A fitted model's guesses for known or invented materials (not first-principles results):

a-Ge19Sb22Se59 (at.%) by ML-r2SCAN+D3 (remark: a learned potential made the glass) → estimated energy gap excluding band tails 1.58 eV
Ag2BiTaS6 (R3) by ML-r2SCAN meta-GGA → shear elastic modulus 12.2 GPa
KTa0.25Nb0.75O3/SrTiO3 on CaZrO3(001) by an ML model of a dielectric-dependent hybrid with spin–orbit coupling (remark: this method failed a lab check) → conduction band offset ΔE_c (positive if lower in KTa0.25Nb0.75O3) 0.54 eV
junction between In0.3125Al0.6875As0.75P0.25 and Al0.8125Ga0.1875As0.5P0.5, (001) orientation, at the in-plane lattice constant of GaAs by ML-HSE06 with spin–orbit coupling (remark: this method failed a lab check) → valence band offset ΔE_v (positive if lower in Al0.8125Ga0.1875As0.5P0.5) 0.24 eV
GaB2N3 (Cc), nitrogen-site vacancy by ML-DD-RSH-CAM (remark: further charges may be stable) → E(-1/0) - E_VBM 4.51 eV
CsLi2BaPt2 (P4/nmm) by ML-r2SCAN+rVV10 → bulk modulus K 25.9 GPa
Mg3CdTa2O9 (P-3m1) by ML-r2SCAN meta-GGA → shear elastic modulus 79 GPa
NdTa3SiO11 (C2/c), interstitial tantalum by ML-HSE06 hybrid DFT (remark: further charges may be stable; 4f levels left out) → E(0/+1) - E_VBM 4.50 eV